Compound  Method  Remark  Rigid work of separation [J m⁻²]
crystalline NbTiN2/amorphous HfSiO4 interface, interfacial oxygen 2 nm⁻²  ML-r2SCAN  a learned potential made the glass  2.18
Ba3Zr on amorphous HfO2 with 4.5 O/nm² between them  ML-r2SCAN  a learned potential made the glass  2.91
Re3Os/amorphous HfO2 interface  ML-r2SCAN  a learned potential made the glass  2.58
Os3Al/amorphous HfSiO4 interface, interfacial oxygen 2 nm⁻²  ML-r2SCAN  a learned potential made the glass  1.48
IrV/amorphous HfO2 interface, interfacial oxygen 4.5 nm⁻²  ML-r2SCAN  a learned potential made the glass  3.48
crystalline TaWN2/amorphous HfO2 interface  ML-r2SCAN  a learned potential made the glass  1.36
BaSi3/amorphous ZrO2 interface  ML-r2SCAN  a learned potential made the glass  1.57
ScTi on amorphous ZrO2 with 2 O/nm² between them  ML-r2SCAN  a learned potential made the glass  4.88
Cd3Ir/amorphous Al2O3 interface  ML-r2SCAN  a learned potential made the glass  0.68
Hf3Ag on amorphous SiO2  ML-r2SCAN  a learned potential made the glass  1.94
crystalline Bi3ScN4/amorphous Al2O3 interface  ML-r2SCAN  a learned potential made the glass  1.17
largely disordered Ti3Sc/amorphous Al2O3 interface, interfacial oxygen 4.5 nm⁻²  ML-r2SCAN  a learned potential made the glass  3.51
largely disordered CdW/amorphous Al2O3 interface  ML-r2SCAN  a learned potential made the glass  1.52
largely disordered Zr3Cu/amorphous Al2O3 interface  ML-r2SCAN  a learned potential made the glass  3.87
HfMo/amorphous HfSiO4 interface  ML-r2SCAN  a learned potential made the glass  2.69
PtMo/amorphous HfSiO4 interface  ML-r2SCAN  a learned potential made the glass  1.36